Machine-learning estimates, not calculations

Calculations on CuZn (110) on In₂O₃ (0001) (corundum structure) with surrogate r2SCAN+rVV10 (remark: this method failed a lab check: a work of adhesion's change between two substrates) yield an ideal work of separation of 1.56 J/m^2.

With surrogate r2SCAN+rVV10, we obtain for the SmRh (110)/PdGe (111) interface an ideal work of separation of 2.68 J/m^2.

Calculations on the TaB₂ (0001)/DyCl₃ (001) interface with surrogate r2SCAN+rVV10 (remark: this method failed a lab check: work of separation) yield an ideal work of separation of 1.08 J/m^2.

Calculations on the Th (100)/RbBr (100) interface with surrogate r2SCAN+rVV10 (remark: this method failed a lab check: work of separation) yield an ideal work of separation of 0.41 J/m^2.

Calculations on the α-W (111)/Ni₃S₂ (213̄1) interface with surrogate r2SCAN+rVV10 yield an ideal work of separation of 3.54 J/m^2.

With surrogate r2SCAN+rVV10, we obtain for F-43m InP(110) on Fm-3m Rb2PtCl6(110) an ideal work of separation of 0.29 J/m^2.

Calculations on the RuIn₃ (101)/BaZnF₄ (010) interface with surrogate r2SCAN+rVV10 yield an ideal work of separation of 0.45 J/m^2.

With surrogate r2SCAN+rVV10, we obtain for the VN (100)/VIr₃ (100) interface an ideal work of separation of 3.3 J/m^2.

Calculations on the Ca (110)/Ti (101̄1) interface with surrogate r2SCAN+rVV10 yield an ideal work of separation of 1.75 J/m^2.

With surrogate r2SCAN+rVV10, we obtain for the Ta₅B₆ (010)/CdUO₄ (010) interface (remark: this method failed a lab check: work of separation) an ideal work of separation of 1.65 J/m^2.

Calculations on the MgPd (111)/ZrTe₃ (001) interface with surrogate r2SCAN+rVV10 yield an ideal work of separation of 1.35 J/m^2.

Calculations on the TiRu (111)/SmRh (111) interface with surrogate r2SCAN+rVV10 yield an ideal work of separation of 4.01 J/m^2.

With surrogate r2SCAN+rVV10, we obtain for the CuInSe₂ (101)/AlInAs₂ (100) [zincblende (110)] interface an ideal work of separation of 0.75 J/m^2.

With surrogate r2SCAN+rVV10, we obtain for the CaCrO₄ (100)/MgSiN₂ (100) interface an ideal work of separation of 1.19 J/m^2.

With surrogate r2SCAN+rVV10, we obtain for the CaO (100)/WO₃ (001) interface an ideal work of separation of 0.41 J/m^2.

With surrogate r2SCAN+rVV10, we obtain for the ScSe (100)/YCu₅ (101̄0) interface an ideal work of separation of 1.46 J/m^2.

Calculations on the ZrB₂ (101̄1)/Ba₂HfS₄ (001) interface with surrogate r2SCAN+rVV10 (remark: this method failed a lab check: work of separation) yield an ideal work of separation of 1.24 J/m^2.

Calculations on the YF₃ (010)/LaCrO₃ (001) interface with surrogate r2SCAN+rVV10 yield an ideal work of separation of 1.25 J/m^2.

Calculations on Pm-3m TiRu(100) on P63/mmc LiO(10-12) with surrogate r2SCAN+rVV10 (remark: this method failed a lab check: work of separation) yield an ideal work of separation of 8.23 J/m^2.

With surrogate r2SCAN+rVV10, we obtain for the PbI₂ (0001)/PbTi₃O₇ (001) interface an ideal work of separation of 0.27 J/m^2.

Calculations on the Ir₃Si (001)/InPO₄ (010) interface with surrogate r2SCAN+rVV10 (remark: this method failed a lab check: work of separation) yield an ideal work of separation of 1.66 J/m^2.

With surrogate r2SCAN+rVV10, we obtain for the Mg (101̄0)/NaMgF₃ (001) interface (remark: this method failed a lab check: work of separation) an ideal work of separation of 0.62 J/m^2.

Calculations on the LuRh₂ (111)/LaH₂ (111) interface with surrogate r2SCAN+rVV10 yield an ideal work of separation of 2.95 J/m^2.

With surrogate r2SCAN+rVV10, we obtain for the ThNi₂ (101̄0)/Sr₃BiN (110) interface (remark: this method failed a lab check: work of separation) an ideal work of separation of 1.79 J/m^2.

With surrogate r2SCAN+rVV10, we obtain for the PdHg (101)/SrSi₆N₈ (100) interface (remark: this method failed a lab check: work of separation) an ideal work of separation of 1.47 J/m^2.

Calculations on Fm-3m Al(111) on Fm-3m Co2FeSi(110) with surrogate r2SCAN+rVV10 yield an ideal work of separation of 3.41 J/m^2.

Calculations on P63/mmc Mg(10-10) on P-62m TaN(10-11) with surrogate r2SCAN+rVV10 yield an ideal work of separation of 2.09 J/m^2.

With surrogate r2SCAN+rVV10, we obtain for the Ta₂B (001)/CdSnP₂ (100) interface (remark: this method failed a lab check: work of separation) an ideal work of separation of 3.14 J/m^2.

With surrogate r2SCAN+rVV10, we obtain for P3112 V6C5(0001) on P6322 BaAl2O4(0001) (remark: this method failed a lab check: work of separation) an ideal work of separation of 2 J/m^2.

Calculations on the TiSi₂ (111) (Fddd)/YbSi₂ (101̄1) interface with surrogate r2SCAN+rVV10 yield an ideal work of separation of 1.65 J/m^2.

Calculations on the LaPt₂ (111)/ScRh₃ (111) interface with surrogate r2SCAN+rVV10 yield an ideal work of separation of 3.78 J/m^2.

With surrogate r2SCAN+rVV10, we obtain for the LuPd (111)/AlAs (111)A interface (remark: this method failed a lab check: work of separation) an ideal work of separation of 2.14 J/m^2.